Surrogate-model predictions for known or invented materials (not simulated directly):

ML-DFT (r2SCAN) run on trigonal Fr3CuF6 (No. 164) finished: effective mass of electrons = 28 m₀